- Zr3Zn3O [Fd-3m, cubic], neutral missing oxygen atom (V_{O}), at the O-rich extreme: ML-DFT-r2SCAN formation energy 6.2 eV
- NaGa2AsTe2 [I-4m2, tetragonal], neutral missing tellurium atom (V_{Te}), at the Te-rich extreme: ML-r2SCANh formation energy 2.4 eV
- Au3SeF [Pmma], neutral Au vacancy, Au-rich: ML-r2SCAN+rVV10 formation energy 0.4 eV
- Ge22In24N4TiO8 [P-1, triclinic], neutral missing oxygen atom (V_{O}), at the O-rich extreme: ML-r2SCAN+rVV10 formation energy 3.9 eV
- Co21GeB7 [P2/m], neutral B vacancy, B-rich: ML-DFT-r2SCAN formation energy 1.3 eV
- AuSO4 [Pbca], neutral O vacancy, O-rich: ML-DFT-r2SCAN formation energy 2.1 eV
- Ta6Nb3Se2S3 [P21/m, monoclinic], neutral missing sulfur atom (V_{S}), at the S-rich extreme: ML-DFT-r2SCAN formation energy 3.2 eV
- YZrZn [P4/nmm, tetragonal], neutral missing zirconium atom (V_{Zr}), at the Zr-rich extreme: ML-DFT-r2SCAN formation energy 2.1 eV
- Mn8Al2Bi2SbAs5 [P4/mmm, tetragonal], neutral missing arsenic atom (V_{As}), at the As-rich extreme: ML-r2SCAN+rVV10 formation energy 2.4 eV
- MgTi9O [R-3m], neutral Mg vacancy, Mg-rich: ML-DFT-r2SCAN formation energy 2.1 eV
- Pb3MoRhIr3O14 [R-3m, rhombohedral], neutral missing oxygen atom (V_{O}), at the O-rich extreme: ML-DFT-r2SCAN formation energy 1.0 eV
- ThVC2 [P63/mmc], neutral C vacancy, C-rich: ML-DFT-r2SCAN formation energy 0.7 eV
- strontium stannate [Pm-3m, cubic], neutral missing strontium atom (V_{Sr}), at the Sr-rich extreme: ML-DFT-r2SCAN formation energy 9.8 eV
- Ag7Pt9 [P4/mmm, tetragonal], neutral missing platinum atom (V_{Pt}), at the Pt-rich extreme: ML-DFT-r2SCAN formation energy 0.6 eV
- NdOs4Bi12 [Im-3, cubic], neutral missing bismuth atom (V_{Bi}), at the Bi-rich extreme: ML-DFT-r2SCAN formation energy 2.2 eV
- Sr3Sn [Pnma, orthorhombic], neutral missing tin atom (V_{Sn}), at the Sn-rich extreme: ML-DFT-r2SCAN formation energy 2.9 eV